# Neural-network predictions for real and hypothetical materials

[ML-HSE06 + SOC] Si0.6875Ge0.3125/Si0.75Ge0.25 on Si0.0625Ge0.9375(001) (remark: this method failed a lab check): ΔEv (Si0.6875Ge0.3125 relative to Si0.75Ge0.25) = 0.03 eV
[ML-HSE06 + SOC] In0.5625Al0.4375As0.3125Sb0.6875/In0.5Ga0.5As0.875P0.125 on InAs(001) (remark: this method failed a lab check): ΔEv (In0.5625Al0.4375As0.3125Sb0.6875 relative to In0.5Ga0.5As0.875P0.125) = 0.24 eV
[ML-DFT-r2SCAN] LiAgSb2 [Cc]: hole effective mass mh* = 0.36 m_0
[ML-r²SCAN+U] TiSnO3 [R-3]: formation energy per atom = -2.53 eV atom⁻¹